Estimates for ideal, clean interfaces

When YSi(010) deposited on rock-salt NbN(100) is calculated with ML-predicted r2SCAN+rVV10, the interface separation energy is 1.7 J/m². When WP2(021) deposited on Ag(111) is calculated with ML-predicted r2SCAN+rVV10, the interface separation energy is 1.6 J/m². When I4mm BaSrTi2O6(110) [perovskite (100)] on F-43m GaP(110) is calculated with ML-predicted r2SCAN+rVV10, the interface separation energy is 0.6 J/m². We ran ML-predicted r2SCAN+rVV10 on Zn(0001) deposited on ZnO2H2(001) (remark: this method failed a lab check: work of separation) and found that its interface separation energy is 0.8 J/m². We ran ML-predicted r2SCAN+rVV10 on CrB(111) deposited on hexagonal Co(0001) and found that its interface separation energy is 4.6 J/m². We ran ML-predicted r2SCAN+rVV10 on Pm-3n Nb3Sn(110) on Pm-3m AuZn(110) and found that its interface separation energy is 3.9 J/m². When VIr3(111) deposited on V8N(100) is calculated with ML-predicted r2SCAN+rVV10, the interface separation energy is 6 J/m². We ran ML-predicted r2SCAN+rVV10 on FeSn(10-10) deposited on VNi3(001) and found that its interface separation energy is 3.4 J/m². When Cu2SnTe3(010) deposited on Ti2C(110) is calculated with ML-predicted r2SCAN+rVV10, the interface separation energy is 3.2 J/m². We ran ML-predicted r2SCAN+rVV10 on CuInTe2(001) deposited on SrCuAs(10-10) and found that its interface separation energy is 1.2 J/m². We ran ML-predicted r2SCAN+rVV10 on Os(0001) deposited on AgCd2GaS4(100) (remark: this method failed a lab check: work of separation) and found that its interface separation energy is 1.8 J/m². When P3121 GeO2(10-10) on Cm ScAl3N4(010) [wurtzite (11-20)] is calculated with ML-predicted r2SCAN+rVV10, the interface separation energy is 3.3 J/m². When Mo2N(101) deposited on YCo5(11-21) is calculated with ML-predicted r2SCAN+rVV10, the interface separation energy is 4.5 J/m². When TaO2(110) deposited on La2Si2O7(001) is calculated with ML-predicted r2SCAN+rVV10 (remark: this method failed a lab check: work of separation), the interface separation energy is 1.4 J/m². When P63/mmc Be(10-10) on P-3m1 NiTe2(0001) is calculated with ML-predicted r2SCAN+rVV10, the interface separation energy is 1 J/m². We ran ML-predicted r2SCAN+rVV10 on TmMg(110) deposited on LaGaO3(100) (remark: this method failed a lab check: work of separation) and found that its interface separation energy is 2.7 J/m². When Ta(111) deposited on SrBi2Ta2O9(100) is calculated with ML-predicted r2SCAN+rVV10 (remark: this method failed a lab check: work of separation), the interface separation energy is 4 J/m². We ran ML-predicted r2SCAN+rVV10 on Fm-3m Pb(110) on F-43m ScNiSb(110) (remark: this method failed a lab check: work of separation) and found that its interface separation energy is 1.4 J/m². We ran ML-predicted r2SCAN+rVV10 on Pm-3m VIr3(100) on P-3m1 AgScSe2(10-14) (remark: this method failed a lab check: work of separation) and found that its interface separation energy is 2.7 J/m². When Immm Rb2PtS2(013) on I-42d CuAlSe2(110) is calculated with ML-predicted r2SCAN+rVV10, the interface separation energy is 0.6 J/m². When PtP2(100) deposited on ilmenite-type CaSnO3(01-12) is calculated with ML-predicted r2SCAN+rVV10, the interface separation energy is 1.8 J/m². We ran ML-predicted r2SCAN+rVV10 on CaMg2As2(10-11) deposited on tetragonal GeO2(101) and found that its interface separation energy is 1 J/m². We ran ML-predicted r2SCAN+rVV10 on WSi2(110) deposited on SiC(110) (F-43m) (remark: this method failed a lab check: work of separation) and found that its interface separation energy is 3 J/m². We ran ML-predicted r2SCAN+rVV10 on body-centered cubic W(100) deposited on KPrTe2(0001) (remark: this method failed a lab check: work of separation) and found that its interface separation energy is 0.5 J/m². We ran ML-predicted r2SCAN+rVV10 on PrScO3(100) deposited on CuInSe2(110) and found that its interface separation energy is 1.1 J/m². We ran ML-predicted r2SCAN+rVV10 on HfH2(112) deposited on Ta2Se(001) and found that its interface separation energy is 1.3 J/m². We ran ML-predicted r2SCAN+rVV10 on TiSi(110) deposited on tetragonal YSi2(101) and found that its interface separation energy is 2.3 J/m². When R-3m MgCN2(01-12) on Pa-3 MgTe2(100) is calculated with ML-predicted r2SCAN+rVV10, the interface separation energy is 0.4 J/m². We ran ML-predicted r2SCAN+rVV10 on Sr3As4(110) deposited on SrSnO3(010) and found that its interface separation energy is 1.5 J/m². We ran ML-predicted r2SCAN+rVV10 on Ga(010) in contact with BaF2(111) (fluorite structure) (remark: this method failed a lab check: a work of adhesion's change between two substrates) and found that its work of interfacial separation per unit area is 0.4 J/m². We ran ML-predicted r2SCAN+rVV10 on Al6Ge5(10-11) deposited on LaInO3(110) and found that its interface separation energy is 1.8 J/m². When Fm-3m Na2Te(111) on P4bm Ba2TiSi2O8(100) is calculated with ML-predicted r2SCAN+rVV10, the interface separation energy is 0.6 J/m².